Learned estimates of DFT results for materials that may not exist (not first-principles results):

Fm-3m ScN(100) on P63mc CdSe(10-10), fit 2 / ML-r²SCAN+rVV10 with HSE06 band edges / valence band offset E_v(ScN) − E_v(CdSe): 0.61 eV
C₉H₂₀N₂O₄ (Cmc2₁) / ML-HSE / predicted bandgap energy: 6.59 eV
CoZr₆ (Cmcm) / ML-GGA-PBEsol / predicted bandgap energy: 0.00 eV
La7ReGe21Os7 (Cm), (010) surface / ML-r²SCAN+rVV10 / WF: 4.02 eV
Li₂Zn₂O₃ (R3̄m), temperature: 300 / ML-r²SCAN / κ_L (avg., isotopically pure, 300 K, r2SCAN-BTE): 6.5 W/m-K
MgGa₂Si₉N₁₄ (R3̄m) / ML-r²SCAN / m_h*: 1.93 m_0
Ta5Ga3 (I4/mcm) / ML-r²SCAN / orientation-averaged linear expansion coefficient α(300 K): 7.2 ppm/K
a-As₃₉In₁₈Te₄₃ / ML-r²SCAN+rVV10 (remark: a learned potential made the glass) / energy of formation ΔE_f: -0.06 eV atom⁻¹